Neural-network predictions

β-AlIn0.25Ga0.75O3/β-AlGaO3 on β-In0.25Ga1.75O3(001) was studied in an ML model of a dielectric-dependent hybrid+SOC (remark: this method failed a lab check), where its conduction band offset (β-AlGaO3 relative to β-AlIn0.25Ga0.75O3) equals 0.30 eV.